Neural-network predictions for materials that may not exist (not simulated directly).

ordered In$_{0.125}$Ga$_{0.875}$P in F$\bar{4}$3m, Ni replacing Ga by ML-r2SCAN with HSE06 band edges (remark: further charges may be stable) -> acceptor ionization energy (0/-) 0.5 eV
ZnGeAs2 in I-42d, Ga on Ge's site by ML-r2SCAN with HSE06 band edges (remark: further charges may be stable) -> acceptor ionization energy (0/-) 0.0 eV
CdK$_2$S$_4$Th in P2/m, S-on-K antisite by ML-r2SCAN with HSE06 band edges (remark: further charges may be stable) -> acceptor ionization energy (0/-) 1.2 eV
Sr5Ru2N7 in P-1, Co on Sr's site by ML-r2SCAN with HSE06 band edges (remark: further charges may be stable) -> acceptor ionization energy (0/-) 1.2 eV